Pnma TiSi(001) on P63/mmc MoTe2(0001) / ML-r2SCAN+rVV10 (remark: this method failed a lab check) / W_sep: 0.68 J/m^2
rhombohedral LaCuO2 (01-12)/cubic TaN (100) interface / ML-r2SCAN+rVV10 (remark: this method failed a lab check) / W_sep: 1.45 J/m^2
P63mc PbI2(0001) [4H polytype] on I4/mmm Na3PaF8(001) / ML-r2SCAN+rVV10 (remark: this method failed a lab check) / W_sep: 0.17 J/m^2
cubic InP (100)/cubic MgIn2S4 (100) interface / ML-r2SCAN+rVV10 (remark: this method failed a lab check) / W_sep: 1.90 J/m^2
Cmcm ScGe2(010) on I-4 ZnIn2Te4(001), fit 2 / ML-r2SCAN+rVV10 (remark: this method failed a lab check) / W_sep: 1.30 J/m^2
hexagonal AlB2 (10-12)/hexagonal Ru (0001) interface / ML-r2SCAN+rVV10 (remark: this method failed a lab check) / W_sep: 4.24 J/m^2
orthorhombic Ag2GeO3 (011)/cubic FeSi (110) interface / ML-r2SCAN+rVV10 (remark: this method failed a lab check) / W_sep: 2.68 J/m^2
tetragonal ThOS (001)/cubic CuI (100) interface, fit 2 / ML-r2SCAN+rVV10 (remark: this method failed a lab check) / W_sep: 0.48 J/m^2
Fm-3m LiH(100) on P4/nmm LaOF(001) / ML-r2SCAN+rVV10 (remark: this method failed a lab check) / W_sep: 0.82 J/m^2
orthorhombic Ca3SiO (110)/rhombohedral MgB9N (0001) interface / ML-r2SCAN+rVV10 (remark: this method failed a lab check) / W_sep: 2.06 J/m^2
cubic Au (111)/hexagonal GdInO3 (10-10) interface / ML-r2SCAN+rVV10 (remark: this method failed a lab check) / W_sep: 1.03 J/m^2
cubic KMgF3 (100)/rhombohedral RbLaS2 (10-14) interface / ML-r2SCAN+rVV10 (remark: this method failed a lab check) / W_sep: 0.73 J/m^2
orthorhombic Ru5Si3 (010)/monoclinic La2Si2O7 (001) interface / ML-r2SCAN+rVV10 (remark: this method failed a lab check) / W_sep: 1.30 J/m^2
rhombohedral Ba2BiSbO6 (01-12)/TiSi2 (010) (Cmcm) interface / ML-r2SCAN+rVV10 (remark: this method failed a lab check) / W_sep: 1.80 J/m^2
tetragonal LaSF (001)/cubic RbAu (110) interface / ML-r2SCAN+rVV10 (remark: this method failed a lab check) / W_sep: 0.56 J/m^2
Cmcm YBO3(100) on Fm-3m Fe3Al(111), fit 3 / ML-r2SCAN+rVV10 (remark: this method failed a lab check) / W_sep: 1.97 J/m^2
InSe (0001) (P-6m2)/orthorhombic YCuS2 (001) interface, fit 3 / ML-r2SCAN+rVV10 (remark: this method failed a lab check) / W_sep: 0.25 J/m^2
cubic TiN (100)/cubic Pd (100) interface, fit 3 / ML-r2SCAN+rVV10 (remark: this method failed a lab check) / W_sep: 2.66 J/m^2
cubic Ag (100)/SiO2 (001) (P41212) interface / ML-r2SCAN+rVV10 (remark: this method failed a lab check) / W_sep: 1.37 J/m^2
tetragonal Ga2Te5 (100)/tetragonal SnO (001) interface / ML-r2SCAN+rVV10 (remark: this method failed a lab check) / W_sep: 0.24 J/m^2
Ia-3 Lu2O3(110) on Fd-3m C(100) / ML-r2SCAN+rVV10 (remark: this method failed a lab check) / W_sep: 1.90 J/m^2
P-3m1 CaCd2Sb2(0001) on I4122 CdAs2(100) / ML-r2SCAN+rVV10 (remark: this method failed a lab check) / W_sep: 0.77 J/m^2
tetragonal In (001)/cubic TaC (100) interface / ML-r2SCAN+rVV10 (remark: this method failed a lab check) / W_sep: 1.16 J/m^2
monoclinic As2Te3 (001)/rhombohedral Ga2O3 (01-12) interface, fit 3 / ML-r2SCAN+rVV10 (remark: this method failed a lab check) / W_sep: 0.44 J/m^2
hexagonal CdSe (11-20)/monoclinic La2SiO5 (100) interface / ML-r2SCAN+rVV10 (remark: this method failed a lab check) / W_sep: 0.67 J/m^2
cubic BAs (110)/orthorhombic W2C (010) interface / ML-r2SCAN+rVV10 (remark: this method failed a lab check) / W_sep: 3.31 J/m^2
cubic LuIr2 (110)/tetragonal AlGaAs2 (112) [zincblende (110)] interface / ML-r2SCAN+rVV10 (remark: this method failed a lab check) / W_sep: 2.71 J/m^2
hexagonal BeO (10-10)/hexagonal LiO (0001) interface / ML-r2SCAN+rVV10 (remark: this method failed a lab check) / W_sep: 0.75 J/m^2
rhombohedral Y2C (0001)/hexagonal Er (0001) interface / ML-r2SCAN+rVV10 (remark: this method failed a lab check) / W_sep: 2.17 J/m^2
Pm-3m LaCd(110) on Cmcm NbB(010) / ML-r2SCAN+rVV10 (remark: this method failed a lab check) / W_sep: 2.92 J/m^2
cubic NaBr (110)/tetragonal CuAu (001) interface / ML-r2SCAN+rVV10 (remark: this method failed a lab check) / W_sep: 0.76 J/m^2
rhombohedral CaCO3 (10-11)/cubic LiI (100) interface / ML-r2SCAN+rVV10 (remark: this method failed a lab check) / W_sep: 0.55 J/m^2